InAs0.625P0.375/In0.25Al0.75P0.5625Sb0.4375 on InAs(001) was studied in ML-HSE06 with spin–orbit coupling, where its estimated bandgap of the first layer equals 0.6 eV. the junction between AlSb and CdS0.4375Se0.5625, coherently strained to (110)-oriented GaSb was studied in ML-HSE06 with spin–orbit coupling, where its estimated bandgap of the first layer equals 1.5 eV. GaSb/GaAs0.375Sb0.625 on GaSb(001) was studied in ML-HSE06 with spin–orbit coupling, where its estimated bandgap of the first layer equals 0.6 eV. Hg0.625Cd0.375Te/AlSb on CdTe(110) was studied in ML-HSE06 with spin–orbit coupling, where its estimated bandgap of the first layer equals 0.17 eV. the junction between GaAs and In0.5625Al0.25Ga0.1875As, coherently strained to (110)-oriented GaAs was studied in ML-HSE06 with spin–orbit coupling, where its estimated bandgap of the first layer equals 1.3 eV. the junction between AlAs0.875P0.125 and In0.875Ga0.125Sb, coherently strained to (001)-oriented InP was studied in ML-HSE06 with spin–orbit coupling, where its estimated bandgap of the first layer equals 1.6 eV. InAs0.9375P0.0625/In0.75Ga0.25As on GaAs0.5625Sb0.4375(110) was studied in ML-HSE06 with spin–orbit coupling, where its estimated bandgap of the first layer equals 0.41 eV. Within ML-HSE06 with spin–orbit coupling, the junction between Zn0.4375Cd0.5Mg0.0625S0.125Te0.875 and AlAs0.375Sb0.625, coherently strained to (110)-oriented GaSb is found to have an estimated bandgap of the first layer of 1.5 eV. the junction between In0.6875Ga0.3125P and InAs0.6875P0.3125, coherently strained to (001)-oriented In0.75Al0.25As was studied in ML-HSE06 with spin–orbit coupling, where its estimated bandgap of the first layer equals 1.1 eV. the junction between Mg0.125Zn0.875O and Cd0.25Zn0.75O, coherently strained to (0001)-oriented GaN was studied in ML-HSE06 with spin–orbit coupling, where its estimated bandgap of the first layer equals 2.7 eV. Within ML-HSE06 with spin–orbit coupling, Al0.875Ga0.125N/In0.125Al0.875N on ZnO(0001) is found to have an estimated bandgap of the first layer of 4.3 eV. Within ML-HSE06 with spin–orbit coupling, the junction between In0.3125Ga0.6875As and Al0.8125Ga0.1875As, coherently strained to (001)-oriented In0.25Ga0.75As is found to have an estimated bandgap of the first layer of 0.8 eV.